Rh₄Ti₃Sb (#166) was studied in ML-r²SCAN, where its resistivity times mean free path along best axis equals 17 ×10⁻¹⁶ Ω m². Within ML-r²SCAN, VSc₁₆Zr₇Ge₈ (#35) is found to have a resistivity times mean free path along best axis of 28 ×10⁻¹⁶ Ω m². PdSc₂Ge₂ (#1) was studied in ML-r²SCAN, where its resistivity times mean free path along best axis equals 22 ×10⁻¹⁶ Ω m². Pd₂Ir₃La₂B₄ (#69) was studied in ML-r²SCAN, where its resistivity times mean free path along best axis equals 16 ×10⁻¹⁶ Ω m². ordered Zr₂BiAs₀.₅P₀.₅ (#164) was studied in ML-r²SCAN, where its resistivity times mean free path along best axis equals 38 ×10⁻¹⁶ Ω m². TiCrC2 (R-3m) was studied in ML-r²SCAN, where its resistivity times mean free path along best axis equals 15 ×10⁻¹⁶ Ω m². Within ML-r²SCAN, Y₆BSe₃S₂ (#51) is found to have a resistivity times mean free path along best axis of 20 ×10⁻¹⁶ Ω m². Within ML-r²SCAN, Ba₄TlGe₃O₁₂ (#12) is found to have a resistivity times mean free path along best axis of 78 ×10⁻¹⁶ Ω m². Within ML-r²SCAN, Ru₄Ca₂SbSi₃ (#65) is found to have a resistivity times mean free path along best axis of 16 ×10⁻¹⁶ Ω m². Sc5Al7CuPt (Pmmn) was studied in ML-r²SCAN, where its resistivity times mean free path along best axis equals 18 ×10⁻¹⁶ Ω m². Within ML-r²SCAN, CaRh2Ir2 (I4/mmm) is found to have a resistivity times mean free path along best axis of 9 ×10⁻¹⁶ Ω m². Within ML-r²SCAN, La₇Sc₃Y₂ (#12) is found to have a resistivity times mean free path along best axis of 17 ×10⁻¹⁶ Ω m².